Estimates, from a fitted model

Columns: ML-estimated highest zone-centre phonon frequency [cm⁻¹]; ML-estimated volume per atom V₀ [Å^3]; ML-estimated Debye temperature θ_D [K]; ML-estimated thermal conductivity k [W m⁻¹ K⁻¹]
GaO₃Tm = 701 11.7 490 7.3
H9PdN7Cl2 = 3327 10.5 260 2.12
O₉P₂Se₂ = 1128 12.7 400 4.00
Ga₂Pt₂S₅ = 402 19.8 240 9.4
B0.2Cu3.8Sn4Y3 = 266 20 310 18.0
BiBr₉Pb₃ = 163 32 110 0.308
P3̄m1 H₂O₂Sr = 3948 12.0 340 8.5
C2/m Cl₂Cr₂P = 439 18.2 300 3.12
Cu₂La₂O₆Zn = 621 12.4 390 2.98
Cs2NaO(ZrN)6 = 673 16.5 360 10.9
K₀.₀₃Cs₀.₉₇MnF₃ = 382 16.8 320 1.79
Eu₀.₅Ba₀.₅Sb₂ = 170 33 160 0.85
Sr₀.₉₇Zn₀.₀₃O = 297 16.8 420 5.3
Ca₂CuO₆S = 1237 12.5 430 2.87
In₀.₃Ga₀.₇Sb = 219 30 240 7.5
CuEuSe₂ = 185 23 210 1.47